Surrogate-model predictions

Crystal & Method & Interface separation energy [J m-2] \\
\hline
Pm-3m NbIr3 (110)/Cmcm ScGe2 (010) & ML-r2SCAN+rVV10 & 4.96 \\
C2/m Nb6C5 (021)/P63/mmc Re (0001) & ML-r2SCAN+rVV10 & 4.21 \\
P6/mmm YSi2(10-10) on P21212 Pd7Se4(010) & ML-r2SCAN+rVV10 & 2.76 \\
I222 Ag2BaSnS4 (100)/I-42d AgInSe2 (101) & ML-r2SCAN+rVV10 & 0.58 \\